Rb2ZnSi (Cmcm, #63) by ML-HSE06 hybrid DFT -> estimated bandgap 0.86 eV
CsMg4Ni6O15 (Im-3m, #229) by ML-HSE06 hybrid DFT -> estimated bandgap 0.00 eV
BaRuO4 (P21/c) by ML-HSE06 hybrid DFT -> estimated bandgap 2.56 eV
CsRb2CaBr5 (Immm, #71) by ML-HSE06 hybrid DFT -> estimated bandgap 5.23 eV
Ba5Mg4Au4 (C2/m) by ML-HSE06 hybrid DFT -> estimated bandgap 0.00 eV
RaGaWO5 (C2/c, #15) by ML-HSE06 hybrid DFT -> estimated bandgap 1.13 eV
Cu4Mo5O17 (P-1, #2) by ML-HSEsol -> estimated bandgap 1.80 eV
Sr2La2CoS2O12 (R-3m, #166) by ML-GW (G0W0 from r²SCAN) -> estimated bandgap 4.08 eV
In3AuS5 (C2/m, #12) by ML-HSE06 hybrid DFT -> estimated bandgap 1.17 eV
V3Ir3Pt3SO21 (P1, #1) by ML-HSE06 hybrid DFT -> estimated bandgap 0.69 eV
Ca3In2P4 (Pnnm, #58) by ML-HSE06 hybrid DFT -> estimated bandgap 1.48 eV
Al2Zn7GeSe11 (I4/mmm, #139) by ML-HSE06+D3 -> estimated bandgap 1.11 eV
GeTaWS7 (Pmc21) by ML-HSE06 hybrid DFT -> estimated bandgap 0.04 eV
In2MoN2 (P63/mmc, #194) by ML-HSE06 hybrid DFT -> estimated bandgap 0.00 eV
Cs3BiB3RuO9 (Pc, #7) by ML-HSE06 hybrid DFT -> estimated bandgap 2.38 eV
Mg4Mn4N9O3 (P2, #3) by ML-HSE06 hybrid DFT -> estimated bandgap 0.19 eV
AgInGeO4 (I212121, #24) by ML-HSEsol -> estimated bandgap 1.84 eV
Li6MgTi3Si2O8(PO4)4 (P1, #1) by ML-HSE06 hybrid DFT -> estimated bandgap 4.74 eV
Nb8As3PN4O20 (Imm2, #44) by ML-HSE06 hybrid DFT -> estimated bandgap 2.45 eV
NaGaSeS (I212121, #24) by ML-HSE06 hybrid DFT -> estimated bandgap 3.39 eV
Cs3LuFe2O6 (Cmce, #64) by ML-HSE06 hybrid DFT -> estimated bandgap 4.24 eV
Sc12Ge3As6P2N (P4/n, #85) by ML-HSE06 hybrid DFT -> estimated bandgap 0.00 eV
CaInGaO4 (P-3m1, #164) by ML-HSE06 hybrid DFT -> estimated bandgap 3.34 eV
SWO4 (P21/c, #14) by ML-HSE06 hybrid DFT -> estimated bandgap 0.97 eV